{"formula": "hexagonal Zr(10-11)/SnSe(100) [Pnma] stack", "xc": "ML-r2SCAN+rVV10", "remark": "this method failed a lab check", "work of separation W_sep [J m-2]": 2.43}
{"formula": "Co3Ga4Sr (111)", "sg": "P4/mmm", "xc": "ML-r²SCAN", "surface energy per unit area [J m-2]": 1.14}
{"formula": "Cl8Cs3Na3Zn", "sg": "R-3m", "xc": "ML-r2SCAN+rVV10", "conduction-band effective mass [m₀]": 0.54}
{"formula": "Pt2RhSc2 (105)", "sg": "I4/mmm", "xc": "ML-GGA-PBEsol", "WF [eV]": 4.04}
{"formula": "La6BiO12", "sg": "R-3", "case": "(01-12) surface", "xc": "ML-r²SCAN", "WF [eV]": 4.82}
{"formula": "La12Ni5Sn", "sg": "Immm", "case": "(121) surface", "xc": "ML-r²SCAN", "WF [eV]": 2.75}
{"formula": "PoO2", "sg": "C2/c", "xc": "ML-r²SCAN", "shear modulus [GPa]": 42.0}
{"formula": "AuGa/β-Ga2O3(-201)", "xc": "ML-r2SCAN with HSE06 band edges", "remark": "this method failed a lab check", "n-type Schottky barrier [eV]": 0.42}
{"formula": "Bi2ZnF12", "sg": "P-1", "xc": "ML-r2SCAN+rVV10", "remark": "without LO-TO splitting", "highest-frequency Γ mode without LO–TO splitting [1/cm]": 618}
{"formula": "MoN2", "sg": "Fd-3m", "case": "(100) surface, from the bulk band edges", "xc": "ML-r²SCAN", "E_vac − E_VBM [eV]": 5.84}
{"formula": "C13H15FO3", "sg": "Cc", "xc": "ML-r2SCAN+rVV10", "enthalpy of formation [eV/atom]": -0.28}
{"formula": "NbAu2/AlP(110)", "xc": "ML-r²SCAN", "energy per unit interface area [J m-2]": 1.21}
{"formula": "LiCu2Sn", "sg": "Fm-3m", "xc": "ML-r²SCAN", "bulk modulus [GPa]": 89}
{"formula": "Tl/In2AsP(110)", "xc": "ML-r²SCAN", "energy per unit interface area [J m-2]": 0.55}
{"formula": "C2NiO6Ra", "sg": "R-3", "case": "Cl_O, in the growth that favours it most", "xc": "ML-r2SCAN with HSE06 band edges", "remark": "further charges may be stable", "defect formation enthalpy with the Fermi energy at midgap [eV]": 3.06}
{"formula": "InPd3Sb2", "sg": "Cmcm", "xc": "ML-r²SCAN", "shear modulus [GPa]": 31.1}